Estimates from a network trained on simulations (not first-principles results)

When La4Bi2AsSe (P2/m) is calculated with ML-r²SCAN+rVV10, the B0 is 62 GPa.
We ran ML-r2SCAN on SrLuMgTaO6 (P-1) and found that its B0 is 157 GPa.